Estimates, from a fitted model

For each compound: ML-estimated lattice thermal conductivity [W/(m K)]; ML-estimated enthalpy of formation [eV atom⁻¹]; ML-estimated Debye temperature [K]
BeS₄Sc₂ 5.6, -1.90, 424
Ca₂.₈Ge₂P₄Pd₀.₂ 2.25, -0.85, 363
C₆ReS₁₀Se 1.75, 0.09, 169
Bi₂Cd₂Yb 1.64, -0.39, 142
SiSmTe₃ 1.22, -0.91, 176
FeOV₂ 27.1, -1.09, 495
Ca0.05Sr0.95AgSb 1.33, -0.76, 232
AlCa₃Sb₃ 1.44, -0.95, 253